Estimated by a model fitted to DFT

We ran ML-r²SCAN+rVV10 on CoAl (110)/Ag (100) and found that its work of separation (WoS) is 2.47 J m-2.
When Ir (100)/LaS (100) is calculated with ML-r²SCAN+rVV10, the work of separation (WoS) is 2.95 J m-2.
We ran ML-r²SCAN+rVV10 on HfIr3 (111)/Be (0001) and found that its work of separation (WoS) is 4.72 J m-2.
We ran ML-r²SCAN+rVV10 on the interface between Cu (111) and Ti-terminated 312 MAX-type Ti3AlC2 (0001) (remark: this method has passed no lab check, and failed one on pairs that react) and found that its interfacial cleavage energy is 4.12 J m-2.
When Fm-3m TaN(100) on I4/mmm Ba2ZrS4(001) is calculated with ML-r²SCAN+rVV10 (remark: this method failed a lab check: work of separation), the work of separation (WoS) is 1.02 J m-2.
When BiS2 (10-1)/ZnGa2O4 (100) is calculated with ML-r²SCAN+rVV10, the work of separation (WoS) is 1.43 J m-2.
We ran ML-r²SCAN+rVV10 on ScPd3 (110)/Zr5Te4 (110) and found that its work of separation (WoS) is 2.21 J m-2.
When Pt (100)/fcc Co (100) is calculated with ML-r²SCAN+rVV10, the work of separation (WoS) is 5.05 J m-2.